Estimated by a model fitted to DFT

## NbSb₂(101̄) [C2/m] grown on MoTe₂(0001) [P6₃/mmc]
ML-r²SCAN+rVV10 results
remark: this method failed a lab check: work of separation
separation work: 0.3 J m-2

## HfRu(100) [Pm3̄m] grown on TiO₂(101) [P4₂/mnm]
ML-r²SCAN+rVV10 results
remark: this method failed a lab check: work of separation
separation work: 3.5 J m-2

## Rh₂P(111) [Fm3̄m] grown on Ni₃Si(110) [Pm3̄m]
ML-r²SCAN+rVV10 results
separation work: 4.2 J m-2

## GaAs(100) [F4̄3m] grown on SiS₂(010) [Ibam]
ML-r²SCAN+rVV10 results
separation work: 0.3 J m-2

## P-31m PbSb2O6(11-20) on P42/mnm MgF2(101)
ML-r²SCAN+rVV10 results
separation work: 0.8 J m-2

## Sc(0001)/ZrSi(111)
ML-r²SCAN+rVV10 results
remark: this method has passed no lab check, and failed one on pairs that react
ideal work of separation (W_sep): 3 J m-2

## CoGa₃(111) [P4₂/mnm] grown on Li(111) [Im3̄m]
ML-r²SCAN+rVV10 results
separation work: 2 J m-2

## V₅Si₃(100) [I4/mcm] grown on MgWO₄(010) [P2/c]
ML-r²SCAN+rVV10 results
remark: this method failed a lab check: work of separation
separation work: 2.2 J m-2